Source of all values: a machine-learned model estimating the named method's output, not calculations or measurements. Some random noise has been added.

We report the ML-r2SCAN relaxed separation work for Au (111) deposited over F at a coverage of 1.00 ML on OsO₂ (110) (rutile structure) (remark: not checked against measurements) as 1.8 J/m².
With the ML-HSE06 functional, the binding energy (positive if they attract) (between neutral defects) for a Hf-for-Ge substitution neighboring a W-for-Ge substitution (HfGe–WGe) in zinc-blende SiGe (F-43m, modeled as an ordered alloy) works out to 0.6 eV.
Density functional theory with ML-HSE06 puts the association energy (neutral defects, energy cost of separating the pair) for a defect pair of Hf incorporated on the Sn sublattice and Li at an interstitial site in α-SnO (P4/nmm) at 0.16 eV.
With ML-r2SCAN, the dopant segregation energy (best interface site relative to the semiconductor interior, negative if the interface is preferred) for a single Na interstitial at the interface of Si (100) with an overlayer of RhSb (remark: an idealized interface) is about -1.8 eV.
The table lists the ML-HSE06 binding energy (positive if they attract) (between neutral defects) for the vacancy-Na pair (V_{O}–Na_{Ti}) in anatase O2Ti as 5.1 eV.
Note that the ML-r2SCAN+rVV10 relaxed separation work (lower of the values for leaving the impurity on the film or on the substrate) for an overlayer of Au (111) on HfN (110) (rock salt structure) with Cl at an areal density of 7.6 nm^-2 at the buried interface (remark: this method has passed no lab check, and failed one on pairs that react) is 0.5 J/m².
For Pt_Ca-Mn_i in CaF2 (calcium fluoride) (Fm-3m), ML-HSE06 gives the binding energy (positive if they attract) (between neutral defects) as 3.1 eV.
For an interface holding 4.7 atoms/nm² of S between Au (001) and Pd₂Si (112̄1) (Fe2P structure) (remark: not checked against measurements), ML-r2SCAN gives the relaxed separation energy per unit area as about 0.9 J/m².
ML-HSE06 predicts the binding energy (positive if they attract) (between neutral defects) for a vanadium-on-germanium substitution complexed with an interstitial hafnium atom in zincblende GeSi (chemically ordered alloy) to be 1.9 eV.
For a lithium–nitrogen defect pair (Li_Si–N_i) in Si, the association energy for neutral defects (isolated defects minus complex) at the ML-HSE06 level of theory is 2.3 eV.
We consider Be on a lattice site neighboring Cl on a lattice site in α-germanium, for which the ML-HSE06 binding energy (positive if they attract) (between neutral defects) is about 1.45 eV.
Result for silicon (Si) containing the Zn_i defect attached to a single In2V defect (remark: all defects neutral), ML-HSE06 level, interstitial-to-cluster binding energy: 3.03 eV.
Method: ML-HSE06; property: association energy (energy cost of separating the pair) for neutral pair from neutral constituents; structure: a pair made of sodium on the silicon site and a niobium interstitial defect in 4H-SiC (P6_3mc, #186); value: about 6.54 eV.
If ML-r2SCAN+rVV10 is used for a film of Cr (110) on TiN (110) (rock salt structure) with F at a dose of 6.6e14 cm^-2 at the interface (remark: this method has passed no lab check, and failed one on pairs that react), the resulting work of separation is 0.9 J/m².
According to ML-HSE06, the binding energy (positive if they attract) (between neutral defects) for B_Be–Fe_i in bromellite (beryllium oxide) equals about 1.29 eV.
For a W_i-Ta_i pair in diamond-cubic germanium (Fd-3m, #227), the ML-HSE06 pairing energy (> 0 is attractive) for neutral pair from neutral constituents is 1.5 eV.
